Estimates, from a fitted model

# ML-estimated band gap energy [eV]; ML-estimated formation enthalpy [eV atom⁻¹]; ML-estimated bulk modulus K [GPa]; ML-estimated melting point [K]; ML-estimated rigidity modulus [gigapascals]
Ge0.12TePb0.88: 0.29, -0.34, 40.6, 1100, 23.0
Cs$_2$CdGe$_3$Se$_{7.85}$Te$_{0.15}$: 2.20, -0.71, 18.3, 930, 10.0
CsY(SO$_3$)$_2$: 5.83, -2.29, 32.4, 1100, 16.6
Ca$_5$(La$_7$O$_{13}$)$_2$: 5.18, -3.61, 109, 2400, 53
GaN$_{0.91}$Sb$_{0.09}$: 1.93, -0.56, 173, 1900, 97
Li2SiZnS4: 3.96, -1.22, 51, 1300, 22.1
GdHO$_2$: 5.68, -2.83, 104, 1600, 47.0
Tl$_2$CdGeSe$_4$: 1.46, -0.46, 26.0, 930, 12.4